Surrogate-model predictions

We ran ML-HSE06 on a H–Cr defect pair (H(Si)–Crᵢ) in zinc-blende SiGe (F4̄3m, #216) (ordered alloy structure) and found that its binding energy (positive if they attract) (H_Si(-1) + Cr_i(+1) → H_Si–Cr_i(0)) is 2.13 eV. When interstitial F next to interstitial N in monoclinic HfO2 (P21/c) is calculated with surrogate HSE06, the binding energy (positive if they attract) (F_i(0) + N_i(+3) → F_i–N_i(+3)) is 0.87 eV. We ran estimated HSE06 on Lu on Ge's site next to interstitial Ni in rutile GeO2 (P42/mnm) and found that its binding energy (positive if they attract) (Lu_Ge(-1) + Ni_i(+2) → Lu_Ge–Ni_i(+1)) is 1.16 eV. When an O–Cr defect pair (O(Si)–Crᵢ) in α-quartz SiO₂ (P3₂21, #154) is calculated with estimated HSE06, the binding energy (positive if they attract) (O_Si(-2) + Cr_i(0) → O_Si–Cr_i(-2)) is 3.76 eV. We ran estimated HSE06 on a F–Fe defect pair (F(O)–Fe(Al)) in θ-Al₂O₃ and found that its binding energy (positive if they attract) (between neutral defects) is 3.49 eV. When a Si–O defect pair (Si(Hf)–Oᵢ) in monoclinic HfZrO₄ (Pc, #7) (ordered alloy structure) is calculated with ML-predicted HSE06, the binding energy (positive if they attract) (Si_Hf(0) + O_i(+2) → Si_Hf–O_i(+2)) is 1.25 eV. When a Lu–K defect pair (Lu(Zn)–Kᵢ) in B4 ZnO is calculated with estimated HSE06, the binding energy (positive if they attract) (Lu_Zn(+1) + K_i(+1) → Lu_Zn–K_i(+2)) is -0.45 eV. We ran estimated HSE06 on a defect pair of a substitutional Sn dopant and vanadium in an interstitial position in diamond-cubic Ge and found that its binding energy (positive if they attract) (Sn_Ge(0) + vanadium_i(+2) → Sn_Ge–vanadium_i(+2)) is 0.09 eV. We ran estimated HSE06 on a defect pair of a S-on-O substitution and vanadium in an interstitial position in bixbyite In₂O₃ (Ia3̄, #206) and found that its binding energy (positive if they attract) (S_O(+2) + vanadium_i(+3) → S_O–vanadium_i(+5)) is -1.3 eV. We ran ML-predicted HSE06 on a Li–Na defect pair (Li(Al)–Naᵢ) in wurtzite AlN and found that its binding energy (positive if they attract) (Li_Al(-2) + Na_i(+1) → Li_Al–Na_i(-1)) is 1.94 eV. We ran ML-estimated HSE06 on an I–Cu defect pair (I(O)–Cuᵢ) in hexagonal La₂O₃ (P3̄m1, #164) and found that its binding energy (positive if they attract) (between neutral defects) is 1.32 eV. When a Ge-vacancy complex (Ge(C)–v(C)) in cubic C (Fd3̄m, #227) is calculated with surrogate HSE06, the binding energy (positive if they attract) (between neutral defects) is 6.32 eV. We ran estimated HSE06 on a N–P defect pair (N(As)–P(Ga)) in zinc-blende GaAs and found that its binding energy (positive if they attract) (N_As(0) + P_Ga(0) → N_As–P_Ga(0)) is 0.82 eV. When a N–Pd defect pair (N(C)–Pd(C)) in 4H-SiC is calculated with estimated HSE06, the binding energy (positive if they attract) (Fermi level at the valence band's top) is -0.67 eV. When a C–Li defect pair (C(Ga)–Liᵢ) in wurtzite GaN (P6₃mc, #186) is calculated with surrogate HSE06, the binding energy (positive if they attract) (Fermi level at the valence band's top) is 0.16 eV. When a Hf–vacancy defect pair (Hf(Ga)–v(In)) in monoclinic InGaZnO₄ (P2/m, #10) (ordered alloy structure) is calculated with estimated HSE06, the binding energy (positive if they attract) (between neutral defects) is 2.05 eV.